Note: every value here is a machine-learned estimate of the named method's result; none was calculated or measured. Some random noise has been added.

The interfacial dopant segregation energy that surrogate r2SCAN assigns to Al substituting for Si at the SiGe(110) face beneath a layer of Al (fcc) (remark: an idealized interface) is -0.13 eV.
Q: What is the surrogate r2SCAN interface segregation energy for the N-on-Si substitution placed at the Au-on-Si(110) interface (remark: an idealized interface)? A: -2.1 eV.
In the surrogate r2SCAN description of the Bi-on-Si substitution in the interfacial region of BaGe6/Si(110) (remark: an idealized interface), the dopant segregation energy (positive if the dopant prefers the semiconductor interior to every interface site) is -1.3 eV.
The surrogate r2SCAN number for the interfacial segregation energy of the Er/Si(111) heterointerface hosting a substitutional Al atom (remark: an idealized interface) is -0.84 eV.
The segregation energy for Pd on Si(111) with the C_i defect at the interface (remark: an idealized interface), according to surrogate r2SCAN, is -1.2 eV.
When one Na atom in an interstitial position at the interface between PtGe (MnP type) and Si(001) (remark: an idealized interface) is treated with surrogate r2SCAN, the interface segregation energy (lowest-energy interface site minus semiconductor bulk site) is about -1.35 eV.
Our surrogate r2SCAN estimate of the dopant segregation energy (best interface site relative to the semiconductor interior, negative if the interface is preferred) for one Cl atom in an interstitial position at the amorphous Tb2O3/Si(001) interface (remark: an idealized interface; a learned potential made the glass) is -7.5 eV.
Using surrogate r2SCAN, we find that the interfacial dopant segregation energy for the Te_Si substitutional defect at the junction of amorphous Al2Ti2O7 and Si(001) (remark: an idealized interface; a learned potential made the glass) is about -0.94 eV.
We report the surrogate r2SCAN dopant segregation energy for the Nb3Ge/Si(111) interface with Bi substituting for Si (remark: an idealized interface) as -1.31 eV.
Result for Al at an interstitial site placed at the Be5Au (relaxed from COD 1510596)-on-Si(001) interface (remark: an idealized interface), surrogate r2SCAN level, segregation energy (dopant energy at the best interface site minus that inside the semiconductor): about -2.7 eV.
Density functional theory with surrogate r2SCAN puts the dopant segregation energy (positive if the dopant prefers the semiconductor interior to every interface site) for substitutional As sitting between the amorphous Y2O3 film and the Si(001) surface (remark: an idealized interface; a learned potential made the glass) at -0.2 eV.
According to surrogate r2SCAN, the segregation energy for a single Ni interstitial at the plane of contact between Ca and Si(111) (remark: an idealized interface) equals about -0.67 eV.
The surrogate r2SCAN result for the segregation energy (energy change on moving the dopant from inside the semiconductor to its most stable interface site) of the Ir2Si (Co2Si type)/Si(111) heterointerface hosting substitutional In (remark: an idealized interface) is -1.3 eV.
Question: For a single Ru interstitial at the plane of contact between Pt2Ge (Fe2P type) and Si(111) (remark: an idealized interface), what is the solute segregation energy (energy with the dopant at its preferred interface site less that with it in the semiconductor) in surrogate r2SCAN? Answer: -1.39 eV.
The surrogate r2SCAN result for the segregation energy per atom (most stable interface position minus a position inside the semiconductor) of an interstitial Co atom at the boundary between Si(110) and a film of CuTe (remark: an idealized interface) is -1.3 eV.
In the case of the Mg-on-Si substitution located at the Si(001)/Zr6FeAl2 boundary (remark: an idealized interface), the bulk-to-interface segregation energy from surrogate r2SCAN is about -2.73 eV.
Here the segregation energy (minimum dopant energy over interface sites minus its energy within the semiconductor) for vanadium at an interstitial site at the boundary between Ge(111) and a film of Pt2Ge (Fe2P type) (remark: an idealized interface) is given by surrogate r2SCAN as about -2.7 eV.
In the surrogate r2SCAN description of the VGe2/Si(111) interface with one Zn atom in place of a host Si atom (remark: an idealized interface), the solute segregation energy (energy with the dopant at its preferred interface site less that with it in the semiconductor) is -1.9 eV.
